Machine-learning estimates, not calculations

Compound; Functional; Work of separation W_sep [J/m^2]
F-43m BeSe(110) on I41/a SrMoO4(001); ML-r2SCAN+rVV10; 0.6